Cu2Y2SeO3 (C2), Cu vacancy by ML-r2SCAN with HSE06 band edges (remark: further charges may be stable) => E(-/0) - E_VBM 0.17 eV